monolayer α-In2Se3 (tetrahedral In down) on a Cu (110) electrode; ML-r2SCAN+rVV10; work per unit area to rigidly separate the interface 0.9 J/m2
monolayer SnSe on Ir(111); ML-r2SCAN+rVV10; work per unit area to rigidly separate the interface 1.8 J/m2
monolayer GaTe on a Co (0001) electrode; ML-r2SCAN+rVV10; work per unit area to rigidly separate the interface 1.0 J/m2
monolayer α-In2Se3 (octahedral In down) on an IrO2 (110) electrode; ML-r2SCAN+rVV10; work per unit area to rigidly separate the interface 1.0 J/m2
monolayer ZrNCl on a NiSi2 (110) electrode; ML-r2SCAN+rVV10; work per unit area to rigidly separate the interface 0.3 J/m2
monolayer WSi2N4 on a Td-WTe2 electrode; ML-r2SCAN+rVV10; work per unit area to rigidly separate the interface 0.3 J/m2
monolayer WSe2 on a Ti3C2Cl2 electrode; ML-r2SCAN+rVV10; work per unit area to rigidly separate the interface 0.3 J/m2
monolayer HfS2 on WSi2(110); ML-r2SCAN+rVV10; work per unit area to rigidly separate the interface 0.8 J/m2
monolayer antimonene on a Ru (11-20) electrode; ML-r2SCAN+rVV10; work per unit area to rigidly separate the interface 4.7 J/m2
monolayer Sb2Te3 on a TaSe2 electrode; ML-r2SCAN+rVV10; work per unit area to rigidly separate the interface 0.3 J/m2
monolayer MoSi2N4 on a CoSi2 (111) electrode; ML-r2SCAN+rVV10; work per unit area to rigidly separate the interface 0.3 J/m2
monolayer MoSi2N4 on a TaN (100) electrode; ML-r2SCAN+rVV10; work per unit area to rigidly separate the interface 0.9 J/m2